Estimates, from a fitted model

Table. ML-estimated thermal conductivity [W/(m K)].
Li0.7Ag0.3CrSe2: 1.13
BaMg3O4: 4.45
Sr0.6Ca0.4ZnF4: 1.68
KMgCl3: 1.75
Cu3NbS3.46Se0.54: 2.82
AgPSe2 [Fm-3m]: 0.84
Zr6NbBi2 [P-62m]: 8.5
SrFBaBiS3: 0.78
Gd2.9Sr0.1Fe5O12: 4.27
Mg2YbPb2: 8.8
BaGeS2: 1.28
Rb3Bi2I6Cl3: 0.236
Hf0.4Zr0.6N0.969 [Fm-3m]: 64
VAgSe2: 0.77
Co3Ge2Te6: 1.61
LiY0.6Lu0.4F4: 4.26
CoNbP: 11.4
Gd2C2S7: 1.42
Mg0.4Zn0.6O: 17.6
Nb3.2Rb0.8SiTe4: 1.13
Sn0.3Xe0.7F2: 1.52
Dy3VO7: 1.39
TmH1.55O0.45: 22.1
BiAsS2O: 1.16